compound  space group  theory  result
Ag$_{5}$I$_{3}$F$_{2}$  P6$_{3}$mc  ML-DFT-r2SCAN  electronic part of the relative permittivity at the r²SCAN level 4.9
Dy$_{2}$CdTe$_{4}$  Fd$\bar{3}$m  ML-PBEsol+U, on the structure from r2SCAN+rVV10  clamped-ion dielectric permittivity ε(∞) 9
YInN$_{2}$  Fd$\bar{3}$m  ML-DFT-r2SCAN  clamped-ion dielectric permittivity ε(∞) 7.8
Th3Ni3Se4  I-43d  ML-DFT-r2SCAN  clamped-ion dielectric permittivity ε(∞) 20